Estimates, from a fitted model

# ML-estimated bandgap [electron volts]; ML-estimated highest phonon frequency [cm⁻¹]; ML-estimated bulk modulus [GPa]; ML-estimated point of fusion [K]
Lu₀.₁Yb₀.₉VO₄ | 3.77 913 144 2100
NaYbZnS3 | 2.58 339 46.4 1500
K₇NbS₆ | 2.77 397 20.2 1100
Yb₂In₂NiSe₇ | 0.97 241 50 1300
ZnPTe3 (Pc) | 1.39 419 30.0 830
Ba₂Bi₀.₁₅Sb₀.₈₅AsSe₅ | 1.30 265 32.5 1100
K₃SI | 3.10 204 16.0 1000
Cu2SeO3 | 2.48 737 48.1 900
ordered BaS₀.₅Se₀.₅ | 3.50 172 43.5 2100
MnO6PtSr3 | 2.09 621 132 1900
V₂ZrO₈ | 2.73 1018 55 1500
Ba4Ge13O30 | 4.92 936 95 1600
Sb₄TbHAs₁₂ | 0.69 595 42.5 800
Mg₂SnSe₄ | 1.77 301 42.9 1200
Y0.2Ga1.8O3 | 5.01 769 195 1800
Cs₀.₁₅Na₀.₈₅MnSb | 0.74 232 28.3 1100
In0.9Hg0.1Sb0.94Te0.06 | 0.24 184 47.8 760
TeAlBiBr₄ | 1.80 376 15.0 650
ZnSe0.1S0.9 | 3.36 328 76 1800
Cu₅Sn₀.₆Ge₁.₄Se₇ | 0.81 261 63 980
Ho₂Ge₁.₂Si₀.₈O₇ | 5.89 995 166 1900
BaTm₂O₄ | 5.14 602 124 2400
Ba₂GaSbO₅ | 3.48 750 71 1500
LiSc2BiO5 | 3.45 711 113 1700
Cu₁.₃₅Li₀.₆₅SnS₃ | 1.32 425 56 1100
Ba₀.₉₉₉Er₀.₀₀₁BrI | 5.54 125 25.4 1100
monoclinic RbAuI₂.₈Br₀.₂ (#12) | 1.08 188 13.7 700
Ba₂YbBiO₆ | 3.22 688 123 2300
Cs0.95Rb0.05NaSi2O5 | 6.56 1150 44.6 1200
orthorhombic LiBaN₀.₉₂O₀.₀₈ (#62) | 1.32 656 44.7 1000
Rb4Ta2S11 | 2.45 494 17.3 980
AlAs₀.₉Sb₀.₁ | 1.93 384 73 1700